Formula	Space group	Theory	Modulus of rigidity (G) [GPa]
CuF5Pd	No. 1	ML-r²SCAN+U	21.1
YCu3Si2	C2/m	ML-DFT-r2SCAN	65
HfN4ThZr2	No. 160	ML-DFT-r2SCAN	138
BiO5V	No. 31	ML-r²SCAN+U	25.2
Cu2B34PN37	P-421m	ML-r²SCAN+rVV10	188
Br3RbZn	No. 36	ML-r²SCAN+rVV10	6.4
Ge7O16Si4Zn	No. 14	ML-r²SCAN+U	17.9
B4MnV	No. 65	ML-DFT-PBEsol	229